Estimates, from a fitted model

Columns: ML-estimated enthalpy of formation [eV per atom]; ML-estimated temperature of fusion [K]; ML-estimated Debye temperature θ_D [kelvins]
Ca2F6FeK2N: -2.96, 1154, 380
rubidium hexafluorotitanate: -3.44, 849, 250
nickel orthotitanate: -2.13, 2041, 580
MnTe2Cl12: -0.81, 425, 150
intermetallic Mg2Sn3: -0.17, 670, 200
Sc2Ni: -0.38, 1286, 310
Al(ClO3)3: -0.54, 444, 310
intermetallic SmIr5: -0.26, 2371, 280
Na2Se5: -0.54, 575, 180
SrMg3Se4O16: -1.76, 1102, 400
intermetallic VCo2: -0.14, 1523, 460
sodium tin iodide Na2SnI5: -0.92, 579, 120
praseodymium gallium mercury oxide Pr4Ga2HgO10: -2.93, 1745, 350
Cl3Tl: -0.82, 437, 120
ordered Cs0.5K0.5Br: -2.07, 908, 140
strontium telluride SrTe2 (I4/mmm): -1.29, 1377, 200